Estimates for ideal, clean interfaces

tetragonal TiAl(001)/cubic LaNi₂(111) by estimated r²SCAN+rVV10 => ideal work of separation (W_sep) 2.7 J m-2
hexagonal Pd₂Si(101̄0)/cubic HoTl(110) by estimated r²SCAN+rVV10 => ideal work of separation (W_sep) 2.7 J m-2
orthorhombic CdP₂(010)/cubic CaO(100) by estimated r²SCAN+rVV10 => ideal work of separation (W_sep) 0.5 J m-2
tetragonal AgGaTe₂(101)/rhombohedral Ca₂PI(0001) by estimated r²SCAN+rVV10 => ideal work of separation (W_sep) 0.2 J m-2
R-3m LiRhO2(0001) on Pnma LaGaO3(110) by estimated r²SCAN+rVV10 => ideal work of separation (W_sep) 1.3 J m-2
trigonal Se(101̄0)/rhombohedral AlF₃(101̄1) by estimated r²SCAN+rVV10 => ideal work of separation (W_sep) 0.2 J m-2
W(110) (Pm3̄n)/hexagonal Nb₃Se₄(101̄0) by estimated r²SCAN+rVV10 => ideal work of separation (W_sep) 2.8 J m-2
hexagonal SrPd₅(112̄1)/hexagonal YSi₂(101̄1) by estimated r²SCAN+rVV10 => ideal work of separation (W_sep) 3.1 J m-2
cubic Mo₃Ge(100)/orthorhombic Bi₂GeO₅(100) by estimated r²SCAN+rVV10 (remark: this method failed a lab check: work of separation) => ideal work of separation (W_sep) 2.8 J m-2
R-3c LaAlO3(10-14) on Fm-3m PbS(100) by estimated r²SCAN+rVV10 => ideal work of separation (W_sep) 0.8 J m-2
P63/mmc NbSe2(0001) on Pbam PbZrO3(011) by estimated r²SCAN+rVV10 (remark: this method failed a lab check: work of separation) => ideal work of separation (W_sep) 0.3 J m-2
tetragonal TaNi₂(001)/hexagonal Zr₃Al₃C₅(0001) by estimated r²SCAN+rVV10 => ideal work of separation (W_sep) 3.4 J m-2
orthorhombic LaRh(010)/cubic Ta(111) by estimated r²SCAN+rVV10 => ideal work of separation (W_sep) 2.7 J m-2
hexagonal LiO(0001)/monoclinic CaAl₄O₇(100) by estimated r²SCAN+rVV10 => ideal work of separation (W_sep) 1.2 J m-2
cubic MgAg(100)/orthorhombic Ag₃Sn(001) by estimated r²SCAN+rVV10 => ideal work of separation (W_sep) 1.7 J m-2
hexagonal Ta₂AlC(0001)/orthorhombic RuAl₂(001) by estimated r²SCAN+rVV10 (remark: this method failed a lab check: work of separation) => ideal work of separation (W_sep) 4.7 J m-2
rhombohedral Ag₃AsS₃(112̄0)/cubic PbS(100) by estimated r²SCAN+rVV10 => ideal work of separation (W_sep) 0.5 J m-2
cubic Mo(110)/monoclinic LaTaO₄(100) by estimated r²SCAN+rVV10 (remark: this method failed a lab check: work of separation) => ideal work of separation (W_sep) 1.3 J m-2
tetragonal Ta₃B₂(110)/cubic TiIr₃(110) by estimated r²SCAN+rVV10 => ideal work of separation (W_sep) 5.7 J m-2
orthorhombic PdSe₂(001)/cubic PbS(100) by estimated r²SCAN+rVV10 => ideal work of separation (W_sep) 0.5 J m-2
cubic PrPt₂(111)/cubic PaIr₃(100) by estimated r²SCAN+rVV10 => ideal work of separation (W_sep) 4.5 J m-2
Pm-3m YMg(111) on Fm-3m LaTe(100) by estimated r²SCAN+rVV10 => ideal work of separation (W_sep) 1.2 J m-2
cubic NdB₆(111)/W(110) (Im3̄m) by estimated r²SCAN+rVV10 => ideal work of separation (W_sep) 3.5 J m-2
cubic Pd(111)/orthorhombic LiC(011) by estimated r²SCAN+rVV10 (remark: this method failed a lab check: work of separation) => ideal work of separation (W_sep) 1.9 J m-2